Surrogate-model predictions

| Formula | Symmetry | System | Theory | Remark | Result |
|---|---|---|---|---|---|
| 4H-silicon carbide | P63mc | Mg–B defect pair (Mg_{Si}–B_{Si}) | ML-estimated HSE | - | binding energy (isolated defects minus complex) for (B_{Si}–Mg_{Si})[2-] formed from B_{Si}[-] + Mg_{Si}[-] -0.02 eV |
| monoclinic HfO2 | P21/c | Ca on Hf's site next to Mo on Hf's site | ML-estimated HSE | shallow levels aren't counted | transition level ε(2-/-) measured from the VBM 3.75 eV |
| rutile germanium dioxide | P42/mnm | Ge–Cu defect pair (Ge_{i}–Cu_{Ge}) | ML-HSE | - | binding energy (isolated defects minus complex) for (Cu_{Ge}–Ge_{i})[-] formed from Cu_{Ge}[3-] + Ge_{i}[2+] 3.86 eV |
| MgO | Fm-3m | C on Mg's site next to N on O's site | ML-predicted HSE | shallow levels aren't counted | transition level ε(3-/-) measured down from the CBM 0.27 eV |
| diamond-cubic carbon | Fd-3m | Ti diffusing interstitially, charge state +1 | ML-estimated HSE | - | migration barrier 1.82 eV |
| zincite (zinc oxide) | - | vacancy–Ag defect pair (V_{Zn}–Ag_{Zn}) | ML-estimated HSE | - | binding energy (isolated defects minus complex) for (Ag_{Zn}–V_{Zn})[2-] formed from Ag_{Zn}[0] + V_{Zn}[2-] 0.56 eV |
| wurtzite gallium nitride | P63mc | Fe–Cl defect pair (Fe_{i}–Cl_{N}) | surrogate HSE | shallow levels aren't counted | transition level ε(0/2+) measured from the VBM 2.95 eV |
| zinc-blende cadmium telluride | F-43m | H–Ge defect pair (H_{i}–Ge_{Cd}) | estimated HSE | - | binding energy (isolated defects minus complex) for (Ge_{Cd}–H_{i})[3+] formed from Ge_{Cd}[2+] + H_{i}[+] -0.44 eV |
| monoclinic zirconia | P21/c | C–Sn defect pair (C_{i}–Sn_{Zr}) | ML-predicted HSE | - | binding energy (isolated defects minus complex) for (Sn_{Zr}–C_{i})[2+] formed from Sn_{Zr}[0] + C_{i}[2+] 0.74 eV |
| monoclinic gallium oxide | - | Li–C defect pair (Li_{i}–C_{Ga}) | ML-HSE | shallow levels aren't counted | transition level ε(2+/3+) measured down from the CBM 4.1 eV |
| TaC | Fm-3m | Cu migration by the vacancy mechanism, rock-salt, on C's site, paired with a vacancy of C | ML-r²SCAN | - | migration barrier 3.79 eV |
| BN | F-43m | C on N's site next to Cu on B's site | ML-predicted HSE | - | binding energy (isolated defects minus complex) for (C_{N}–Cu_{B})[2-] formed from C_{N}[-] + Cu_{B}[-] -0.66 eV |
| cubic scandium oxide | Ia-3 | Re–C defect pair (Re_{Sc}–C_{O}) | ML-estimated HSE | - | binding energy (isolated defects minus complex) for neutral pair from neutral constituents 3.64 eV |
| alpha-alumina | - | Cl–La defect pair (Cl_{i}–La_{Al}) | ML-predicted HSE | shallow levels aren't counted | transition level ε(0/+) measured from the VBM 3.31 eV |
| diamond cubic silicon | Fd-3m | Ni–O defect pair (Ni_{i}–O_{Si}) | estimated HSE | - | binding energy (isolated defects minus complex) for (O_{Si}–Ni_{i})[-] formed from O_{Si}[-] + Ni_{i}[0] 0.99 eV |
| alpha-quartz silica | - | Y–Sb defect pair (Y_{Si}–Sb_{Si}) | ML-estimated HSE | - | binding energy (isolated defects minus complex) for (Sb_{Si}–Y_{Si})[+] formed from Sb_{Si}[+] + Y_{Si}[0] 0.56 eV |
| monoclinic IGZO | P2/m | Ge–F defect pair (Ge_{Zn}–F_{O}), atomically ordered alloy | surrogate HSE | - | binding energy (isolated defects minus complex) for neutral pair from neutral constituents -0.56 eV |
| w-aluminum nitride | - | Cd–Ca defect pair (Cd_{Al}–Ca_{Al}) | ML-HSE | - | binding energy (isolated defects minus complex) for neutral pair from neutral constituents 0.29 eV |
| cubic indium oxide | - | Sc–Cl defect pair (Sc_{In}–Cl_{O}) | estimated HSE | - | binding energy (isolated defects minus complex) for (Cl_{O}–Sc_{In})[+] formed from Cl_{O}[+] + Sc_{In}[0] 0.1 eV |
| zinc-blende gallium arsenide | F-43m | W diffusing interstitially, charge state +1 | ML-r²SCAN | - | migration barrier 1.13 eV |
| anatase (titanium dioxide) | - | N–Zr defect pair (N_{i}–Zr_{Ti}) | ML-estimated HSE | shallow levels aren't counted | transition level ε(2+/5+) measured from the VBM 1.55 eV |
| zinc-blende gallium phosphide | F-43m | Hf–Ca defect pair (Hf_{Ga}–Ca_{Ga}) | surrogate HSE | - | binding energy (isolated defects minus complex) for E_F at midgap 0.37 eV |
| zinc-blende ZnSe | F-43m | S diffusing interstitially, charge state +2 | ML-HSE | - | migration barrier 0.91 eV |
| hafnon (hafnium silicate) | - | Fe–As defect pair (Fe_{Si}–As_{O}) | ML-predicted HSE | - | binding energy (isolated defects minus complex) for neutral pair from neutral constituents 2.86 eV |